Surrogate-model predictions

| compound | theory | interfacial work of separation [J m⁻²] |
|---|---|---|
| P6222 NbSi2(0001) on Im-3m Li(111) | surrogate r²SCAN+rVV10 | 2.17 |
| AlB2-type YbSi2 (11-21)/cubic SrHg (100) interface | surrogate r²SCAN+rVV10 | 1.7 |